| compound | space group | functional | electrical resistivity at 300 K [μΩ cm] |
|---|---|---|---|
| GaNb₂ | Cmcm | ML-GGA-PBEsol | 33.6 |
| Y2LaS | R-3m | ML-r²SCAN | 84 |
| NiRu₂V₃ | Cmmm | ML-r²SCAN | 49 |
| CrNi₃ | Pm3̄m | ML-GGA-PBEsol | 13.6 |
| In₂SbTe | R3̄m | ML-r²SCAN | 21.1 |
| Ba2InN2 | R32 | ML-r²SCAN | 131 |
| Mg12Sc4Al3Zn6Pd9 | R3m | ML-r²SCAN | 28.3 |
| Ba₃Ga₂Ge₄ | P31m | ML-r²SCAN | 124 |
| BaCa₅Cu₄GaSr₂ | P4mm | ML-GGA-PBEsol | 35.1 |
| Ca₂Ir₂₄LaY₉ | P321 | ML-r²SCAN | 135 |
| Ta5Si2 | Ibam | ML-r²SCAN | 98 |
| In₂TaTi₃Zr₄ | Amm2 | ML-GGA-PBEsol | 152 |